Estimates, from a fitted model

# ML-estimated enthalpy of formation from the elements [eV/atom]; ML-estimated Debye temperature Θ_D [kelvin]; ML-estimated H_V [gigapascals]; ML-estimated shear modulus [GPa]; ML-estimated atomic volume [Å³]
CoBr3: -0.59 147 1.3 8.9 26.4
O2H8TeCl6: -0.77 197 0.61 5.4 16.17
CuErSn: -0.60 310 3.7 53 21.0
Ge4Pd3: -0.40 277 4.5 40.8 16.58
RbH2Cl3 (P2_12_12_1, orthorhombic): -1.26 167 0.32 4.99 24.2
GdCo3: -0.20 266 4.6 42.9 14.98
Fe6BPb9O8: -0.90 197 2.9 24.8 18.03
Na2Ge2O5: -2.05 412 3.9 29.8 13.84